Q: What does ML-HSE06 + SOC give for In0.4375Al0.5625As/In0.375Al0.625As on InSb(001) (remark: this method failed a lab check)?
A: The VBM of In0.4375Al0.5625As relative to In0.375Al0.625As is 0.00 eV.